Task: estimate the ML-r²SCAN result for AuInGeSe3 (Cmcm).
Answer: mean electron effective mass 0.3 m_e

Task: estimate the ML-r2SCAN+rVV10 result for amorphous Ge24Te46Se30 (remark: a learned potential made the glass).
Answer: Young's modulus 17 GPa

Task: estimate the ML-HSE06 on a learned potential's paths result for Lu migration by the vacancy mechanism in Lu2O3 (Ia-3) (charge: 3, path: the easiest).
Answer: migration barrier 2.5 eV

Task: estimate the ML-r2SCAN with hybrid band edges result for the GaN/a-Hf0.8Nb0.2O2.1 interface (remark: a learned potential made the glass; this method failed a lab check).
Answer: electron barrier 1.3 eV